Estimates, from a fitted model

Columns: ML-estimated band gap [electron volts]; ML-estimated formation enthalpy [eV/atom]; ML-estimated static dielectric constant; ML-estimated Debye temperature θ_D [K]; ML-estimated heat conductivity [W/(cm K)]
Li3Sb0.94As0.06: 1.50 -0.71 13 370 0.031
Ni(HSe)2: 1.25 -0.22 11 230 0.036
La3Nb2Ag3Se3O8: 2.07 -2.4 26 290 0.013
Tl2AlTmSe4: 1.70 -1.1 25 170 0.0057
CsTb0.95Dy0.05CdTe3: 1.76 -1.2 12 140 0.0064
copper magnesium bismuth selenide (CuMg2BiSe4): 1.07 -0.8 32 230 0.008
SnW2O8: 3.99 -2.1 9 310 0.045
BaHI0.96Br0.04: 4.04 -1.5 10 180 0.012